Surrogate-model predictions for real and hypothetical materials

Within an ML model of a learned potential, amorphous Y58Mg22As20 oxide is found to have a density of 4.58 g/cm³. tetragonal KIn3As2Se2 (I-4m2, No. 119) was studied in ML-DFT-HSE06, where its predicted band gap equals 1.02 eV. Within ML-r2SCAN+rVV10, amorphous Zr–Ti–Sb–Se (18 at.% Zr, 14 at.% Ti, 36 at.% Sb and 32 at.% Se) (remark: a learned potential made the glass) is found to have a density of 5.69 g/cm³. triclinic C8H6BrIN2O3 (P-1, No. 2) was studied in ML-DFT-HSE06, where its predicted band gap equals 2.93 eV. tetragonal Cr2Pd9In (P4/mmm, No. 123) was studied in ML-DFT-r2SCAN, where its plasma frequency equals 3.23 eV. Within ML-RPBE, a (11-23)-oriented rhombohedral WGeO3 surface (R-3, No. 148) is found to have an adsorption energy of H by RPBE of 0.03 eV. an AlP/In0.6875Al0.3125As0.5P0.5 heterostructure on a (001) Al0.5Ga0.5P substrate was studied in ML-HSE06 + SOC (remark: this method failed a lab check), where its electron barrier from the first layer into the second equals 0.17 eV. Within ML-r2SCAN+rVV10, a neutral vacancy on the Rb sublattice (VRb) in orthorhombic RbLaGeS4 (Pnma, No. 62) (Rb-rich conditions) is found to have a formation energy of 4.44 eV. Within ML-r2SCAN+rVV10, rhombohedral Cs2CuMoS4 (R3m, No. 160) (at 300 kelvin) is found to have an isotopically pure lattice thermal conductivity of 0.83 W/(m K). a (1 0 0)-oriented monoclinic SrNiTe4 surface (P21/c, No. 14) was studied in ML-r2SCAN+rVV10, where its ionization energy equals 4.59 eV. Within ML-r2SCAN+rVV10 with HSE06 band edges, Fd-3m ZnGa2O4(100) on F-43m GaN(110) is found to have a valence offset (film less substrate) of -1.78 eV. a (1 1 1)-oriented tetragonal ordered Ti2MnIn0.5Al0.5 surface (P-4m2, No. 115) was studied in ML-DFT-r2SCAN, where its adsorption energy of OH by r2SCAN equals -2.26 eV. a (0 1 0)-oriented triclinic Na9Ta2Cu6Sb3O5 surface (P-1, No. 2) (from the bulk band edges) was studied in ML-DFT-HSE06, where its ionization energy equals 2.93 eV. the a-HfO2/Pd3Y interface was studied in ML-DFT-r2SCAN (remark: a learned potential made the glass; this method failed a lab check), where its effective work function equals 4.15 eV. Nb incorporated on the Si sublattice (NbSi) in orthorhombic Ca2Si (Pnma, No. 62) was studied in ML-DFT-HSE06 (remark: further charges may be stable), where its transition level above valence band (+1/0) equals 0.29 eV. A H interstitial defect (H_i) in tetragonal CdP2 (P43212, No. 96) was studied in an ML model of the study of a defect (r2SCAN, against HSE06's band edges) (remark: further charges may be stable), where its defect's formation energy in mid-gap, under the growth that favours it equals 1.55 eV. Within ML-DFT-r2SCAN, monoclinic Y3IrPd (C2/m, No. 12) is found to have a shear modulus of 24.8 GPa. Within ML-DFT-HSE06, a (11-20)-oriented trigonal Cu2SnFeO4 surface (P-3m1, No. 164) (from the bulk band edges) is found to have an ionization energy of 5.29 eV. Within ML-DFT-r2SCAN, monoclinic Ra2(C2O4)(O2) (C2/m, No. 12) is found to have an electronic permittivity by r2SCAN of 2.78. Within ML-r2SCAN with HSE06 band edges, Zr3In on H-terminated diamond(110) (remark: this method failed a lab check) is found to have an electron barrier of 4.84 eV. monoclinic BaCr2Te4 (P2/c, No. 13) was studied in ML-r2SCAN+rVV10 (remark: without LO-TO splitting), where its highest zone-center phonon frequency equals 243 cm-1. rhombohedral SrMg2CdO4 (R-3m, No. 166) (temperature: 300) was studied in ML-DFT-r2SCAN, where its mean lattice thermal conductivity with one isotope of each element at 300 K by the Boltzmann equation in r2SCAN equals 8.0 W/(m K). Within an ML model of the study of adsorption in HSE06+D4 (starting from r2SCAN's structures), a (0 1 0)-oriented orthorhombic Sr4SiPt2O10 surface (Cmcm, No. 63) is found to have an adsorption energy of CO by HSE06+D4 of -0.92 eV. A vacancy on the Ba sublattice (VBa) in triclinic Ba3Gd6Se8S4 (P1, No. 1) was studied in ML-r2SCAN+rVV10 with HSE06 band edges (remark: further charges may be stable), where its transition level above valence band (+1/0) equals 0.29 eV.